compound & functional & remark & result \\
\hline
orthorhombic La2TiO5(001)/cubic BN(100) interface, coincidence cell 2 & ML-r²SCAN+rVV10 with HSE06 band edges & - & valence band discontinuity ΔEv (positive if higher in La2TiO5) -2.26 eV \\
orthorhombic YF3(010)/cubic Li2Se(111) interface & ML-r²SCAN+rVV10 with HSE06 band edges & - & valence band discontinuity ΔEv (positive if higher in YF3) -5.75 eV \\
Pm-3m CsBr(110) on Aea2 Si2CN4(100) & ML-r²SCAN+rVV10 with HSE06 band edges & - & valence band discontinuity ΔEv (positive if higher in CsBr) -0.01 eV \\
hexagonal MnTe(0001)/ferroelectric orthorhombic HfO2(100) interface & ML-r²SCAN+rVV10 with HSE06 band edges & - & valence band discontinuity ΔEv (positive if higher in MnTe) 3.37 eV \\
pyrochlore La2Sn2O7(100)/rhombohedral CrCl3(0001) interface & ML-r²SCAN+rVV10 with HSE06 band edges & - & valence band discontinuity ΔEv (positive if higher in La2Sn2O7) 1.99 eV \\
F-43m AlAs(110) on P-3m1 CaO2H2(0001) & ML-r²SCAN+rVV10 with HSE06 band edges & - & valence band discontinuity ΔEv (positive if higher in AlAs) 0.78 eV \\
F-43m ScNiBi(100) on F-43m CdTe(110) & ML-r²SCAN+rVV10 with HSE06 band edges & - & valence band discontinuity ΔEv (positive if higher in ScNiBi) 1.47 eV \\
R-3c LaAlO3(11-20) on I4mm BaSrTi2O6(110) [perovskite (100)] & ML-r²SCAN+rVV10 with HSE06 band edges & - & valence band discontinuity ΔEv (positive if higher in LaAlO3) -0.35 eV \\
orthorhombic Ba5Sb4(100)/post-perovskite CaPtO3(110) interface & ML-r²SCAN+rVV10 with HSE06 band edges & - & valence band discontinuity ΔEv (positive if higher in Ba5Sb4) 1.02 eV \\
tetragonal CaMoO4(001)/cubic LaAlO3(110) interface & ML-r²SCAN+rVV10 with HSE06 band edges & - & valence band discontinuity ΔEv (positive if higher in CaMoO4) -1.33 eV \\
orthorhombic Y3GaO6(110)/cubic GaAs(100) interface & ML-r²SCAN+rVV10 with HSE06 band edges & - & valence band discontinuity ΔEv (positive if higher in Y3GaO6) -3.25 eV \\
cubic CsAu(110)/rhombohedral RbErS2(0001) interface & ML-r²SCAN+rVV10 with HSE06 band edges & 4f levels left out & valence band discontinuity ΔEv (positive if higher in CsAu) 0.50 eV \\
hexagonal K3Bi(0001)/rhombohedral Ba3W2O9(11-23) interface & ML-r²SCAN+rVV10 with HSE06 band edges & - & valence band discontinuity ΔEv (positive if higher in K3Bi) 4.32 eV \\
tetragonal PdSe(110)/ScGaN2(100) [Pmc21] [wurtzite (11-20)] interface & ML-r²SCAN+rVV10 with HSE06 band edges & - & valence band discontinuity ΔEv (positive if higher in PdSe) 0.38 eV \\
rhombohedral RbLaO2(0001)/cubic InSb(110) interface & ML-r²SCAN+rVV10 with HSE06 band edges & - & valence band discontinuity ΔEv (positive if higher in RbLaO2) -0.17 eV \\
tetragonal Ba4As2O(001)/tetragonal Ba2ZrO4(001) interface & ML-r²SCAN+rVV10 with HSE06 band edges & - & valence band discontinuity ΔEv (positive if higher in Ba4As2O) 2.68 eV \\
rhombohedral CaGa2As2(11-20)/2H-AgAlO2(10-10) interface & ML-r²SCAN+rVV10 with HSE06 band edges & - & valence band discontinuity ΔEv (positive if higher in CaGa2As2) 2.94 eV \\
orthorhombic SrHfO3(010)/rhombohedral Bi2Te2Se(0001) interface & ML-r²SCAN+rVV10 with HSE06 band edges & - & valence band discontinuity ΔEv (positive if higher in SrHfO3) -1.32 eV \\
Pm-3m BaZrO3(100) on R-3m RbLaO2(10-14) & ML-r²SCAN+rVV10 with HSE06 band edges & - & valence band discontinuity ΔEv (positive if higher in BaZrO3) -0.06 eV \\
F-43m ZnSe(111)B on C2/c Y2SiO5(10-1) & ML-r²SCAN+rVV10 with HSE06 band edges & - & valence band discontinuity ΔEv (positive if higher in ZnSe) 2.67 eV \\
orthorhombic BiF3(010)/cubic MgSe(100) interface & ML-r²SCAN+rVV10 with HSE06 band edges & - & valence band discontinuity ΔEv (positive if higher in BiF3) -3.75 eV \\
P42/mnm CoF2(101) on F-43m InP(110) & ML-r²SCAN+rVV10 with HSE06 band edges & - & valence band discontinuity ΔEv (positive if higher in CoF2) -1.76 eV \\
rhombohedral MgPdF6(01-12)/monoclinic Bi2Se3O10(100) interface & ML-r²SCAN+rVV10 with HSE06 band edges & - & valence band discontinuity ΔEv (positive if higher in MgPdF6) -1.75 eV \\
rock-salt KH(110)/tetragonal InGaP2(112) [zincblende (110)] interface & ML-r²SCAN+rVV10 with HSE06 band edges & - & valence band discontinuity ΔEv (positive if higher in KH) -2.31 eV \\